According to ML-r2SCAN+rVV10, TiB(101) deposited on TlSbTe$_2$(10$\bar{1}$1) (remark: this method failed a lab check) has a W$_{sep}$ of 2.63 J/m².